A fitted model's guesses for possibly hypothetical materials

When ScIr3Al2 [P4/mmm] is calculated with ML-r2SCAN, the saturation magnetisation μ_0M_s is 0.024 T.
When tetragonal YInV2O8 [I-4m2] is calculated with ML-r2SCAN, the IR intensity summed over all modes is 12137 km/mol.